Surrogate-model predictions

compound  space group  case  theory  Eb (C_i^•••• + vanadium_i^•• ⇌ (C_i-vanadium_i)^••••••, positive = bound) [eV]
monoclinic hafnium(IV) oxide  P21/c  vanadium in an interstitial position neighboring C in an interstitial position  surrogate HSE06  -1.41